Estimates for ideal, clean interfaces

Within estimated r²SCAN+rVV10, the W2C(010)/YAlO3(110) interface (remark: this method failed a lab check: work of separation) is found to have a work per unit area to separate the interface into two free surfaces of 2.55 J m⁻².